Machine-learning estimates, not calculations

CaF₂ (space group Fm3̄m, cubic), zirconium hopping between interstitial positions, fluorite-type, q = +2
functional: ML-HSE06
migration barrier: 2.24 eV

α-quartz SiO₂, carbon in an interstitial position next to sodium in an interstitial position
functional: ML-HSE06
binding energy of the complex (energy cost of separating the pair) for Cᵢ[0] + Naᵢ[+1] → (Cᵢ–Naᵢ)[+1]: 0.48 eV

diamond cubic Si (space group Fd3̄m, cubic), substitutional antimony dopant next to vanadium in an interstitial position
functional: surrogate HSE06
binding energy of the complex (energy cost of separating the pair) for Fermi energy at the conduction band edge: 0.34 eV

Si₂N₂O (space group Cmc2₁, orthorhombic), iodine substitutional on oxygen next to a strontium substitutional on silicon
functional: surrogate HSE06
remark: shallow levels aren't counted
acceptor level (0/−1) above E_v: 2.37 eV

theta-Al₂O₃, silicon substitutional on oxygen next to lithium in an interstitial position
functional: surrogate HSE06
remark: shallow levels aren't counted
transition level (+3/+1) below E_c: 4.51 eV

MgO (space group Fm3̄m, cubic), diffusion of magnesium-site sodium via magnesium vacancies, rock-salt, q = -3
functional: ML-r²SCAN
migration barrier: 2.02 eV

monoclinic HfO₂, arsenic substitutional on oxygen next to iron in an interstitial position
functional: ML-HSE06
remark: shallow levels aren't counted
acceptor level (0/−1) above E_v: 3.9 eV

TaN (space group P6̄m2, hexagonal), diffusion of nitrogen-site zinc via nitrogen vacancies, WC-type
functional: estimated r²SCAN
migration barrier: 4.55 eV

ZnTe (space group F-43m), Si on Zn's site next to Sr on Zn's site
functional: ML-predicted HSE06
binding energy of the complex (energy cost of separating the pair) for Si_Zn[+2] + Sr_Zn[0] → (Si_Zn–Sr_Zn)[+2]: 0.25 eV

Ga₂O₃ (space group C2/m, monoclinic), scandium hopping between interstitial positions, β-phase, q = +1
functional: ML-estimated r²SCAN
migration barrier: 1.02 eV

Pt (space group Fm3̄m, cubic), diffusion of platinum-site calcium via platinum vacancies, fcc
functional: ML-predicted r²SCAN
migration barrier: 1.55 eV

wurtzite GaN (space group P63mc), Nb on Ga's site next to Ti on Ga's site
functional: surrogate HSE06
remark: shallow levels aren't counted
triple donor level (+3/+2) above E_v: 1.59 eV

AlLaO₃ (space group R3̄c, rhombohedral), gold hopping between interstitial positions, rhombohedral, q = +1
functional: estimated HSE06
migration barrier: 1.1 eV

hafnon (HfSiO₄), carbon substitutional on hafnium next to a scandium substitutional on silicon
functional: ML-HSE06
remark: shallow levels aren't counted
transition level (−3/−4) above E_v: 6.57 eV

ordered Hf₀.₅Zr₀.₅O₂ (space group Pc, monoclinic), barium substitutional on zirconium next to a gallium substitutional on hafnium, alloy with ordered site occupancy
functional: ML-predicted HSE06
remark: shallow levels aren't counted
transition level (−1/−3) above E_v: 2.03 eV

h-BN (space group P63/mmc), Nb on B's site next to interstitial Be
functional: estimated HSE06
remark: shallow levels aren't counted
donor level (+1/0) above E_v: 3.35 eV

zinc-blende AlAs (space group F4̄3m, cubic), lithium substitutional on aluminum next to a zirconium substitutional on aluminum
functional: ML-estimated HSE06
binding energy of the complex (energy cost of separating the pair) for Li_Al[0] + Zr_Al[+1] → (Li_Al–Zr_Al)[+1]: 0.25 eV

wurtzite AlN (space group P6₃mc, hexagonal), yttrium substitutional on aluminum next to lithium in an interstitial position
functional: ML-estimated HSE06
remark: shallow levels aren't counted
transition level (+1/−1) above E_v: 5.24 eV

Y₂O₃ (space group Ia3̄, cubic), manganese hopping between interstitial positions, bixbyite, q = +4
functional: estimated r²SCAN
migration barrier: 1.52 eV

4H-SiC (space group P63mc), H on Si's site next to Mg on Si's site
functional: surrogate HSE06
binding energy of the complex (energy cost of separating the pair) for Fermi energy at mid-gap: 0.23 eV

C (space group Fd-3m), Nb migration by the interstitial mechanism, diamond-cubic, charge 0
functional: ML-r²SCAN
migration barrier: 2.89 eV

wurtzite BeO (space group P6₃mc, hexagonal), fluorine substitutional on oxygen next to a lutetium substitutional on beryllium
functional: ML-HSE06
binding energy of the complex (energy cost of separating the pair) for F_O[−1] + Lu_Be[+1] → (F_O–Lu_Be)[0]: 3.26 eV

anatase (TiO₂), nickel substitutional on titanium next to a titanium-site vacancy
functional: estimated HSE06
binding energy of the complex (energy cost of separating the pair) for Ni_Ti[−2] + V_Ti[0] → (Ni_Ti–V_Ti)[−2]: 0.46 eV

ceria (CeO2) (space group Fm-3m), Mn on Ce's site next to interstitial N
functional: estimated HSE06
binding energy of the complex (energy cost of separating the pair) for Mn_Ce[+2] + Nᵢ[+3] → (Mn_Ce–Nᵢ)[+5]: 1.07 eV